# Output of a DFT surrogate for real and hypothetical materials (not simulated directly)

cesium gadolinium tin oxide (CsGdSnO4) (P212121) | ML-r²SCAN+rVV10 and HSE06 | electronic polarizability volume: 13.5 Å³ per formula unit
barium mercury calcium telluride (Ba2Hg3CaTe6) (C2/m) | ML-hybrid DFT (HSE06) | electronic polarizability volume: 71 Å³ per formula unit
SrGa2As2O7 (R32) | ML-DFT (r2SCAN) | electronic polarizability volume: 19.0 Å³ per formula unit
AgSc5Te8 (F-43m) | ML-hybrid DFT (HSE06) | electronic polarizability volume: 73 Å³ per formula unit
Ba3Er2O5I2 (I4/mmm) | ML-hybrid DFT (HSE06) | electronic polarizability volume: 32.2 Å³ per formula unit
strontium calcium cadmium oxide (Sr3CaCd4O8) (Pc) | ML-DFT (r2SCAN) | electronic polarizability volume: 30.9 Å³ per formula unit
InSbO3 (P-4m2) | ML-r²SCAN and r²SCAN+rVV10 | electronic polarizability volume: 9.7 Å³ per formula unit
holmium silver selenide (HoAgSe2) (I41md) | ML-hybrid DFT (HSE06) | electronic polarizability volume: 15.8 Å³ per formula unit
calcium bismuth nickel oxide (Ca2BiNiO6) (I4/m) | ML-PBEsol+U | electronic polarizability volume: 20.4 Å³ per formula unit
LiEu3SiO4Cl3 (Pmna) | ML-hybrid DFT (HSE06) | electronic polarizability volume: 20.7 Å³ per formula unit
K2Sc2Ge3O10 (Fdd2) | ML-hybrid DFT (HSE06) | electronic polarizability volume: 22.8 Å³ per formula unit
Li3InO3 (P-31c) | ML-hybrid DFT (HSE06) | electronic polarizability volume: 7.1 Å³ per formula unit
NiP2O6 (P-31m) | ML-r²SCAN+U and HSE06 | electronic polarizability volume: 8.5 Å³ per formula unit
KCsO (R-3m) | ML-DFT (r2SCAN) | electronic polarizability volume: 8.1 Å³ per formula unit
CrTi3O3N3 (R3) | ML-DFT (r2SCAN) | electronic polarizability volume: 17.6 Å³ per formula unit
ThZrCuSnSe6 (Fmm2) | ML-DFT (r2SCAN) | electronic polarizability volume: 49.0 Å³ per formula unit
AgBTe2 (I-42d) | ML-DFT (r2SCAN) | electronic polarizability volume: 16.6 Å³ per formula unit
magnesium aluminum antimonide (Mg3AlSb3) (Pnma) | ML-hybrid DFT (HSE06) | electronic polarizability volume: 33.9 Å³ per formula unit
CrV(PO4)2 (P1) | ML-r²SCAN+U and HSE06 | electronic polarizability volume: 15.3 Å³ per formula unit
Ba6SbP3 (P21/m) | ML-hybrid DFT (HSE06) | electronic polarizability volume: 63.3 Å³ per formula unit
ZnGaSe2 (Pmn21) | ML-DFT (r2SCAN) | electronic polarizability volume: 16.3 Å³ per formula unit
Cd2CuO2F2 (I4/mmm) | ML-hybrid DFT (HSE06) | electronic polarizability volume: 9.3 Å³ per formula unit
Be2V(PO4)2 (P1) | ML-r²SCAN+U and HSE06 | electronic polarizability volume: 11.7 Å³ per formula unit
Sr3HfGe2O9 (P-3m1) | ML-DFT (r2SCAN) | electronic polarizability volume: 21.8 Å³ per formula unit
SrLaYScO5Cl (P4/nmm) | ML-hybrid DFT (HSE06) | electronic polarizability volume: 17.3 Å³ per formula unit
Ca4Mg4CdSb8As2 (Cmc21) | ML-hybrid DFT (HSE06) | electronic polarizability volume: 68 Å³ per formula unit
ErBi2O4I (P4/mmm) | ML-DFT (r2SCAN) | electronic polarizability volume: 21.8 Å³ per formula unit
strontium cobalt ruthenium oxide (Sr2CoRuO6) (C2/m) | ML-r²SCAN+U and HSE06 | electronic polarizability volume: 18.6 Å³ per formula unit
Ba6MgRu2O12 (C2/m) | ML-hybrid DFT (HSE06) | electronic polarizability volume: 43.0 Å³ per formula unit
delafossite KCeS2 | ML-hybrid DFT (HSE06) | electronic polarizability volume: 13.7 Å³ per formula unit
ZnSnTeO (Pmm2) | ML-hybrid DFT (HSE06) | electronic polarizability volume: 16.5 Å³ per formula unit
BaSrOCl2 (Cm) | ML-hybrid DFT (HSE06) | electronic polarizability volume: 12.3 Å³ per formula unit